Machine-learning estimates, not calculations

With surrogate r2SCAN+rVV10, we obtain for I41/amd Mo2N(101) on Cmce Ga(001) a W_sep of 3.83 J/m^2.
With surrogate r2SCAN+rVV10, we obtain for the CoAl(110)/ZrC(001) (rock salt type) interface (remark: this method has passed no lab check, and failed one on pairs that react) a W_sep of 2.58 J/m^2.
With surrogate r2SCAN+rVV10, we obtain for cubic BaMoO3(100) on a hexagonal NdGa2(10-12) substrate a W_sep of 2.46 J/m^2.
Calculations on rhombohedral Ni3Se2(10-11) on an orthorhombic OsP2(101) substrate with surrogate r2SCAN+rVV10 (remark: this method failed a lab check: work of separation) yield a W_sep of 2.16 J/m^2.
Calculations on hexagonal K3Bi(0001) on a cubic FeSi(100) substrate with surrogate r2SCAN+rVV10 yield a W_sep of 0.86 J/m^2.
Calculations on cubic CoSi(100) on a cubic ScN(100) substrate with surrogate r2SCAN+rVV10 (remark: this method failed a lab check: work of separation) yield a W_sep of 2.49 J/m^2.
Calculations on tetragonal TaO2(101) on a hexagonal LaGa2(10-12) substrate with surrogate r2SCAN+rVV10 yield a W_sep of 1.48 J/m^2.
With surrogate r2SCAN+rVV10, we obtain for tetragonal ZrS(001) on a cubic GdSb(100) substrate a W_sep of 1.25 J/m^2.
Calculations on I41/amd Sn(110) on Im-3m Li(110) with surrogate r2SCAN+rVV10 yield a W_sep of 1.66 J/m^2.
Calculations on P63/m Nb3S4(11-20) on Pnnm CaBr2(100) with surrogate r2SCAN+rVV10 (remark: this method failed a lab check: work of separation) yield a W_sep of 0.57 J/m^2.
With surrogate r2SCAN+rVV10, we obtain for orthorhombic Co2Si(101) on a tetragonal BaSe3(101) substrate (remark: this method failed a lab check: work of separation) a W_sep of 2.39 J/m^2.
With surrogate r2SCAN+rVV10, we obtain for cubic Cu(110) on a monoclinic SnNb2O6(100) substrate (remark: this method failed a lab check: work of separation) a W_sep of 0.94 J/m^2.
With surrogate r2SCAN+rVV10, we obtain for hexagonal Nb3Se4(10-10) on a cubic RbBr(100) substrate (remark: this method failed a lab check: work of separation) a W_sep of 0.46 J/m^2.
Calculations on the Li(110)/ZrN(110) (rock salt type) interface with surrogate r2SCAN+rVV10 (remark: this method has passed no lab check, and failed one on pairs that react) yield a W_sep of 2.3 J/m^2.
With surrogate r2SCAN+rVV10, we obtain for I4/mmm In(101) on P-6m2 WC(10-10) a W_sep of 1.88 J/m^2.
With surrogate r2SCAN+rVV10, we obtain for P63/mmc Ti2GaC(0001) on Cmc21 Cs2Se3(010) (remark: this method failed a lab check: work of separation) a W_sep of 1.9 J/m^2.
With surrogate r2SCAN+rVV10, we obtain for I4/mmm MoSi2(110) on I41/amd YSi2(103) a W_sep of 2.29 J/m^2.
Calculations on cubic PrH2(111) on a tetragonal Hf5Te4(110) substrate with surrogate r2SCAN+rVV10 yield a W_sep of 1.1 J/m^2.
Calculations on cubic Pt(110) on a cubic TiNiSn(110) substrate with surrogate r2SCAN+rVV10 (remark: this method failed a lab check: work of separation) yield a W_sep of 4.44 J/m^2.
Calculations on Pa-3 FeS2(100) on Fm-3m KBr(100) with surrogate r2SCAN+rVV10 yield a W_sep of 0.25 J/m^2.
Calculations on hexagonal Pt2B(0001) on a cubic NdN(100) substrate with surrogate r2SCAN+rVV10 (remark: this method failed a lab check: work of separation) yield a W_sep of 2.31 J/m^2.
With surrogate r2SCAN+rVV10, we obtain for cubic CoSi(100) on a tetragonal CuAu(101) substrate a W_sep of 2.85 J/m^2.
With surrogate r2SCAN+rVV10, we obtain for tetragonal FePt(001) on a cubic NbRh3(100) substrate a W_sep of 6.27 J/m^2.
Calculations on Pnma Ir2Si(001) on I4/mmm TiAl3(001) with surrogate r2SCAN+rVV10 yield a W_sep of 4.43 J/m^2.